# Surrogate-model predictions for known or invented materials (not first-principles results)

Task: estimate the ML-r2SCAN with HSE06 band edges result for the TiNi/InAlP₂(001) interface (remark: this method failed a lab check).
Answer: electron barrier 0.95 eV

Q: What does ML-r2SCAN with HSE06 band edges give for the Zr₃Ir/4H-SiC(0001̄) interface (remark: this method failed a lab check)?
A: The electron barrier is 1.32 eV.

Task: estimate the ML-r2SCAN with HSE06 band edges result for the Er₃Si₅/Ga₂AsSb(001) interface (remark: this method failed a lab check; 4f levels left out).
Answer: electron barrier -0.13 eV

Q: What does ML-r2SCAN with HSE06 band edges give for MoB on GaN(0001) (remark: this method failed a lab check)?
A: The electron barrier is 1.32 eV.

Q: What does ML-r2SCAN with HSE06 band edges give for Ta3Sb on Ge(110) (remark: this method failed a lab check)?
A: The electron barrier is 0.56 eV.

Q: What does ML-r2SCAN with HSE06 band edges give for Ta3B4 on 3C-SiC(001) (remark: this method failed a lab check)?
A: The electron barrier is 0.62 eV.

Task: estimate the ML-r2SCAN with HSE06 band edges result for the TiCu/Si(110) interface (remark: this method failed a lab check).
Answer: electron barrier 0.34 eV

Task: estimate the ML-r2SCAN with HSE06 band edges result for the PdGa/BeTe(110) interface (remark: this method failed a lab check).
Answer: electron barrier 1.82 eV

Q: What does ML-r2SCAN with HSE06 band edges give for ScPd2Ga on AlGaSb2(001) (remark: this method failed a lab check)?
A: The electron barrier is 0.33 eV.

Task: estimate the ML-r2SCAN with HSE06 band edges result for the HfNi₂Ga/GaN(101̄0) interface (remark: this method failed a lab check).
Answer: electron barrier 0.79 eV

Task: estimate the ML-r2SCAN with HSE06 band edges result for Sc3Si5 on diamond(110) (remark: this method failed a lab check).
Answer: electron barrier 4.29 eV

Task: estimate the ML-r2SCAN with HSE06 band edges result for the Ta₃B₄/c-BN(110) interface (remark: this method failed a lab check).
Answer: electron barrier 3.04 eV

Q: What does ML-r2SCAN with HSE06 band edges give for the AuIn₂/β-Ga₂O₃(001) interface (remark: this method failed a lab check)?
A: The electron barrier is 0.86 eV.

Q: What does ML-r2SCAN with HSE06 band edges give for the TiAl₃/AlGaN₂(0001̄) interface (remark: this method failed a lab check)?
A: The electron barrier is 1.26 eV.

Q: What does ML-r2SCAN with HSE06 band edges give for the YCo₃/SiGe(100) interface (remark: this method failed a lab check)?
A: The electron barrier is 0.43 eV.

Task: estimate the ML-r2SCAN with HSE06 band edges result for the Pd₅B₂/diamond(111) interface (remark: this method failed a lab check).
Answer: electron barrier 4.26 eV

Task: estimate the ML-r2SCAN with HSE06 band edges result for Tb on ZnO(10-10) (remark: this method failed a lab check; 4f levels left out).
Answer: electron barrier -0.15 eV

Task: estimate the ML-r2SCAN with HSE06 band edges result for the ScCu₂Ga/6H-SiC(0001) interface (remark: this method failed a lab check).
Answer: electron barrier 1.03 eV

Q: What does ML-r2SCAN with HSE06 band edges give for TiH2 on Si(111), with segregated Pd (remark: this method failed a lab check)?
A: The electron barrier is 0.40 eV.

Task: estimate the ML-r2SCAN with HSE06 band edges result for the V₂C/AlSb(001) interface (remark: this method failed a lab check).
Answer: electron barrier 0.99 eV

Q: What does ML-r2SCAN with HSE06 band edges give for the TiNi/SiGe(100) interface (remark: this method failed a lab check)?
A: The electron barrier is 0.51 eV.

Q: What does ML-r2SCAN with HSE06 band edges give for ZrGe on β-Ga2O3(-201) (remark: this method failed a lab check)?
A: The electron barrier is -0.16 eV.

Task: estimate the ML-r2SCAN with HSE06 band edges result for Ti2Ga on ZnO(10-10) (remark: this method failed a lab check).
Answer: electron barrier -0.28 eV

Q: What does ML-r2SCAN with HSE06 band edges give for the LaRh₃/6H-SiC(0001) interface (remark: this method failed a lab check)?
A: The electron barrier is 1.19 eV.

Q: What does ML-r2SCAN with HSE06 band edges give for the Re/α-Ga₂O₃(0001) interface (remark: this method failed a lab check)?
A: The electron barrier is 0.83 eV.

Task: estimate the ML-r2SCAN with HSE06 band edges result for the Mo₃Ge/3C-SiC(110) interface (remark: this method failed a lab check).
Answer: electron barrier 0.53 eV

Q: What does ML-r2SCAN with HSE06 band edges give for Y2C on Si(001), with segregated Ir (remark: this method failed a lab check)?
A: The electron barrier is 0.27 eV.

Task: estimate the ML-r2SCAN with HSE06 band edges result for ScAs on Si(001), with segregated Sb (remark: this method failed a lab check).
Answer: electron barrier 0.20 eV

Task: estimate the ML-r2SCAN with HSE06 band edges result for YPb3 on ZnS(001) (remark: this method failed a lab check).
Answer: electron barrier 0.88 eV

Task: estimate the ML-r2SCAN with HSE06 band edges result for the HfNi₂Ga/AlSb(110) interface (remark: this method failed a lab check).
Answer: electron barrier 0.82 eV

Q: What does ML-r2SCAN with HSE06 band edges give for the HfCo₂/AlN(0001) interface (remark: this method failed a lab check)?
A: The electron barrier is 2.94 eV.

Q: What does ML-r2SCAN with HSE06 band edges give for LaH2 on AlGaAs2(110) (remark: this method failed a lab check)?
A: The electron barrier is 0.61 eV.